ML-r2SCAN+U shifted to the HSE06 gap predicts that InWMoO6 in P42nm has a linear absorption coefficient (direct transitions, 589 nm) of 4.2 per μm. ML-r2SCAN+SOC gives Ge2(SO4)3 in P-1 a VB spin-splitting coefficient α of 0.0000 eV Å.